Ca4Mn3Zn4Si12Ru (I4/mcm) | ML-r²SCAN | interband ε2 at 0.75 eV 32.0
Ca6AuZn (P-31m) | ML-r²SCAN | interband ε2 at 0.75 eV 39.6
Mn2Pd6B (P4/mmm) | ML-r²SCAN | interband ε2 at 0.75 eV 27.7
Ba3Si5 (Cmcm) | ML-r²SCAN | interband ε2 at 0.75 eV 18.5
TaNb2Zn (P4_2/mmc) | ML-r²SCAN | interband ε2 at 0.75 eV 66
Co2S (P4/nmm) | ML-r2SCAN+rVV10 | interband ε2 at 0.75 eV 26.5
PdAl6Zn (I4/mmm) | ML-r²SCAN | interband ε2 at 0.75 eV 86
Ti3Zn2 (I4/mmm) | ML-r²SCAN | interband ε2 at 0.75 eV 34.8
NiCu2AgCo (C2/m) | ML-r²SCAN | interband ε2 at 0.75 eV 48.6
Ca3Al3Ge8 (Immm) | ML-r²SCAN | interband ε2 at 0.75 eV 50.7
In5Sb4O (Immm) | ML-r²SCAN | interband ε2 at 0.75 eV 22.9
Mg4Cu4Si2Ge2W3 (Cmmm) | ML-r²SCAN | interband ε2 at 0.75 eV 20.5